Approximate values from a learned model (not simulated directly).

When SrEu₄Al₈Ge₃Ir₅Au₂ in Amm2 is calculated with ML-DFT (r2SCAN), the stiffness matrix element C33 is 152 GPa.
When Ag₈EuCaSb₄ in Pm is calculated with ML-DFT (r2SCAN), the stiffness matrix element C33 is 93 GPa.
When Zn₁₀Th₂Sm₃ in P3̄m1 is calculated with ML-DFT (r2SCAN), the stiffness matrix element C33 is 117 GPa.
When InSnSm in P6̄2m is calculated with ML-DFT (r2SCAN), the stiffness matrix element C33 is 94 GPa.
When AlCuIr₄As in P3̄1m is calculated with ML-DFT (r2SCAN), the stiffness matrix element C33 is 365 GPa.
When MgLiCs₂AsSe in C2/m is calculated with ML-r2SCAN+rVV10, the stiffness matrix element C33 is 39 GPa.
When ZnBe₂PN in P2₁/m is calculated with ML-DFT (r2SCAN), the stiffness matrix element C33 is 211 GPa.
When Cd5P8 in C2/m is calculated with ML-DFT (r2SCAN), the stiffness matrix element C33 is 109 GPa.